Machine-learning estimates for materials that may not exist (not calculations)

Calculations on tetragonal CuVAsH (P4/nmm) with ML-r²SCAN yield a C33 of 151 GPa.
Calculations on rhombohedral Pt6Ni3Ra2Se10 (R-3m) with ML-r²SCAN yield a spectral reflectance R(λ) at 450 nm of 35.6 %.
Calculations on HoSiAl (P-62m) with ML-r²SCAN yield a D(E_F) of 0.231 per eV per atom.
With ML-r²SCAN, we obtain for hexagonal Ga3RuCa2 (P63/mmc) a universal anisotropy index A^U of 0.241.
Calculations on tetragonal Ni2TbSi2 (P4/nmm) with ML-r²SCAN yield an interband contribution to ε_2 at 1 eV of 23.1.
With ML-r²SCAN, we obtain for tetragonal Ir3MnY (I4mm) an interband contribution to ε_2 at 2 eV of 29.7.
Calculations on hexagonal ordered Hf0.5Ti0.5Mo2C3 (P63/mmc) with ML-r²SCAN yield a longitudinal elastic wave velocity (v_l) of 8.27 km/s.
Calculations on monoclinic YSr2AsO6 (P21/c) with ML-r²SCAN yield a ZPE of 61.5 meV per atom.
With ML-r2SCAN+rVV10, we obtain for trigonal In3IBrCl (P3) an energy spacing of the two uppermost valence bands of 0.772 eV.
Calculations on orthorhombic MnRaKN4 (Pnma) with ML-r2SCAN+U yield a constant-volume specific heat capacity at 298 K of 0.372 J/(g K).
Calculations on Ru2I5Cl (Amm2) with ML-r2SCAN+rVV10 yield a Fermi-level density of states of 0.111 per eV per atom.
Calculations on monoclinic Ga2La2Si (C2/m) with ML-r²SCAN yield a colour parameter L* of 74.8.